Machine-learning estimates for real and hypothetical materials (not calculations):

ML-r²SCAN+rVV10 predicts that the (100) surface of NbTeSI2 (P-1) (from the bulk band edges) has an ionisation energy of 5.39 eV.
ML-r²SCAN+rVV10 gives InHfCaSe₃ (R32) a predicted band gap of 0.00 eV.